Estimated by a model fitted to DFT

1. monoclinic hafnium oxide, Lu–Sn complex (LuHf–SnHf): estimated DFT-HSE06 E_b (Fermi level at the host's own trapped hole's level, positive means attraction) 0.11 eV